{"formula": "Ba2Mn2O5", "sg": "C2", "case": "Mn migration by the vacancy mechanism, charge: 2, path: the easiest", "xc": "ML-r2SCAN on a learned potential's paths", "migration barrier [eV]": 2.19}
{"formula": "Cu₃B₇O₁₃I", "sg": "F4̄3c, No. 219", "case": "Cu vacancy hopping, ion charge: 3, path: the easiest", "xc": "ML-r2SCAN+rVV10 on a learned potential's paths", "migration barrier [eV]": 1.31}
{"formula": "RaHfS₃", "sg": "Pm3̄m, No. 221", "case": "S vacancy hopping, ion charge: -2, path: the easiest", "xc": "ML-r2SCAN on a learned potential's paths", "migration barrier [eV]": 0.83}
{"formula": "ZnSnP2", "sg": "I-42d", "case": "Zn migration by the interstitial mechanism, charge: 2, path: the easiest", "xc": "ML-r2SCAN+rVV10 on a learned potential's paths", "migration barrier [eV]": 0.55}